Estimates from a network trained on simulations for real and hypothetical materials:

Q: What does ML-hybrid DFT (HSE06) give for a substitutional fluorine impurity at the oxygen site in GaNbO4 [C2/m] (remark: further charges may be stable)?
A: The (0/+) CTL above the VBM is 4.07 eV.